Sc2Si2O7(110) (C2/m) with a Zr2N2S(0001) (P6_3/mmc) overlayer; ML-r²SCAN+rVV10 with HSE06 band edges; conduction band offset of Zr2N2S with respect to Sc2Si2O7: -2.14 eV
skutterudite PrOs4Sb12; ML-r2SCAN meta-GGA; V/N: 24.1 Å³ per atom
rhombohedral Ba3Cd3TeW2O15 in R-3c, at a temperature of 300 K; ML-r2SCAN meta-GGA; coherences' conductivity κ_C as a percentage of total lattice thermal conductivity: 25.4
tetragonal VNbGa6 in P4/mmm; ML-r2SCAN meta-GGA; resistivity–mean free path product along the worst axis: 66 ×10⁻¹⁶ Ω m²
monoclinic Mg2Pt2AlGe3 in Cm; ML-r2SCAN meta-GGA; B/G ratio: 2.66
triclinic HgFeRu3 in P-1; ML-r2SCAN meta-GGA; resistivity–mean free path product along the worst axis: 39.0 ×10⁻¹⁶ Ω m²
orthorhombic BaCu2 in Pmc2_1; ML-r2SCAN meta-GGA; vibrational contribution to the free energy at 600 K: -231 meV atom⁻¹
trigonal La3HfAg3Pd in P3; ML-r2SCAN meta-GGA; interconnect figure of merit ρλ: 25.3 ×10⁻¹⁶ Ω m²
orthorhombic Ba2AuSn3 in Fmmm; ML-r2SCAN meta-GGA; ω_p,max: 1.74 eV
triclinic Mg4Ta33Al12V11 in P1; ML-r2SCAN meta-GGA; imaginary part of the interband dielectric function at 1.25 eV: 37.1
triclinic ordered YW0.0625Mo0.9375O3 in P-1; ML-HSE06 hybrid DFT; reflectance R (hν < E_g): 0.156
orthorhombic Zr3Pd2Zn4 in Cccm; ML-r2SCAN meta-GGA; elastic stiffness C12: 99 GPa